Cs6K4Zn5Cl10F10 (C2) by ML-HSE06 hybrid DFT → estimated band gap 5.95 eV
Zn2Ga4Sn2SiTe14 (P1) by ML-HSE06 hybrid DFT → estimated band gap 1.19 eV
Mg5Ga3Ag3Te11 (P-1) by ML-HSE06 hybrid DFT → estimated band gap 1.90 eV
CaMgCl4 (I41/a) by ML-HSE06+D3 → estimated band gap 6.80 eV